Wherever a method is named below, the value is a machine-learned estimate of what it would give, not a calculation or measurement. Some random noise has been added.

For the (Co_i–C_Si) defect complex in diamond cubic elemental silicon, the binding energy E_b (neutral defects, energy cost of separating the pair) expected from estimated HSE06 is about 0.72 eV.
The estimated HSE06 number for the binding energy of the complex (> 0 is attractive) for neutral pair from neutral constituents of oxygen incorporated on the nitrogen sublattice next to tantalum incorporated on the boron sublattice (ON–TaB) in h-boron nitride (P63/mmc) is 1.9 eV.
What does estimated r2SCAN give for the relaxed work of separation of Li(110) on AlN(11-20) with 1.2e15 atoms/cm² of F between them (remark: not checked against measurements)? 1.88 J/m^2.
Estimated r²SCAN+rVV10 puts the relaxed separation work for the Rh(001)/polar orthorhombic hafnia-type ZrO2(100) interface after the addition of an amount of O equivalent to 1.00 ML (remark: this method failed a lab check: a work of adhesion's change between two substrates) at 0.8 J/m^2.
The short answer is that the estimated HSE06 binding energy (positive if they attract) (between neutral defects) for Sn on Cd's site next to interstitial H in zinc-blende CdTe (F-43m) is about 1.22 eV.
Modelling Ru(0001) on MoO2(100) with an amount of Ti equivalent to 0.77 ML where the two meet (remark: not checked against measurements) with estimated r2SCAN, one finds that the work of separation (relaxed, with the impurity staying on whichever surface gives the lower energy) is 3.1 J/m^2.
